CuPN<sub>2</sub> (100) (I-42d) on titanium disulfide (0001) (P-3m1) by ML-r²SCAN+rVV10 with HSE06 band edges → valence band offset of CuPN<sub>2</sub> with respect to TiS<sub>2</sub> -0.82 eV
Co2AuTl4 (R-3m), (11-20) surface by ML-r2SCAN meta-GGA → work function Φ 3.79 eV
Ag2Ge3 (P-6m2) by ML-r2SCAN meta-GGA → predicted band gap 0.00 eV
Zr<sub>0.9</sub>Hf<sub>0.1</sub>O<sub>1.479</sub>N<sub>0.347</sub> glass by ML-r²SCAN with HSE06's shift (remark: a learned potential made the glass; this method failed a lab check) → predicted E<sub>Tauc</sub> 3.66 eV
NiAlTeO6 (P42nm) by ML-HSE06 hybrid DFT → predicted band gap 1.85 eV
rhombohedral ordered LaGa<sub>0.5</sub>In<sub>0.5</sub>O<sub>3</sub> (R-3, #148) by ML-r2SCAN meta-GGA → clamped-ion permittivity ε<sub>∞</sub> computed with the r2SCAN functional 4.53
TiTc (100) (Pm-3m) on top of alumina (01-12) (R-3c) by ML-r²SCAN+rVV10 (remark: this method failed a lab check) → W<sub>sep</sub> 2.06 J/m2
ZnGa4As4S (R3m), neutral Zn vacancy, Zn-rich by ML-r2SCAN meta-GGA → formation energy 2.19 eV
monoclinic Sr<sub>2</sub>Sn<sub>2</sub>Se<sub>5</sub> (P2<sub>1</sub>/c, #14), N<sub>Se</sub>, in the growth that favours it most by ML-r²SCAN+rVV10 with HSE06 band edges (remark: further charges may be stable) → formation energy (E<sub>F</sub> = E<sub>g</sub>/2) 2.75 eV
orthorhombic RbHTe (Amm2, #38) by ML-r²SCAN+rVV10 → CBM effective mass 0.33 m0
crystalline Mo<sub>3</sub>YC<sub>4</sub>/alumina, interfacial oxygen 4.5 nm⁻² by ML-r2SCAN meta-GGA (remark: a learned potential made the glass) → unrelaxed W<sub>sep</sub> 2.53 J/m2
DyZnSn2 (P4/nmm) by ML-r2SCAN meta-GGA → shear modulus μ 34.8 GPa